Estimated by a model fitted to DFT

With ML-r2SCAN+rVV10, we obtain for the TaN-terminated tungsten carbide-type TaN(101̄1)–Ti(0001) interface (remark: this method has passed no lab check, and failed one on pairs that react) a work of separation of 4.89 J/m².